Crystal & Functional & Interface energy [J/m²] \\
\hline
AuAl2 on GaAs(001) & ML-r2SCAN & 0.94 \\
ZrRu/β-Ga2O3 (010) & ML-r2SCAN & -0.73 \\
ScH2/Si (110) & ML-r2SCAN & 0.74 \\
CoSn2/AlGaN2 (000-1) & ML-r2SCAN & 1.76 \\
ScSe/AlGaN2 (10-10) & ML-r2SCAN & -0.30 \\
TiSi2/AlP (110) & ML-r2SCAN & 1.35 \\
IrGa/AlGaN2 (0001) & ML-r2SCAN & 1.42 \\
Mg2Y/GaAs (110) & ML-r2SCAN & -1.25 \\
Zr2Si/InAlAs2 (110) & ML-r2SCAN & 0.51 \\
TiPt3/AlSb (001) & ML-r2SCAN & -0.08 \\
ZrPd3/InAlP2 (001) & ML-r2SCAN & 0.87 \\
IrGa on Ge(001) & ML-r2SCAN & 0.61 \\